Source of all values: a machine-learned model estimating the named method's output, not calculations or measurements. Some random noise has been added.

As for the Co_i defect bound to a dopant-vacancy complex of composition B3V in Si (Fd-3m), the neutral-interstitial binding energy with ML-predicted HSE06 comes out at 2.69 eV.
If ML-predicted HSE06 is used for a defect pair in LaAlO3 with a single Y atom replacing La next to an extra N atom between lattice sites, the resulting pair dissociation energy (energy needed to split the neutral pair into isolated neutral defects) is 1.1 eV.
In the case of the V_B defect directly beside the Hf_B substitutional defect in BN (P63/mmc), the pair binding energy (energy of the isolated neutral defects minus that of the neutral pair) from ML-predicted HSE06 is 6.2 eV.
Within the ML-predicted HSE06 approximation, the pair stabilization energy (energy saved by combining two neutral defects into a neutral complex) for a complex of an empty O lattice site and Ta occupying one Zn site at nearest-neighbour separation in InGaZnO4 takes the value about -0.15 eV.
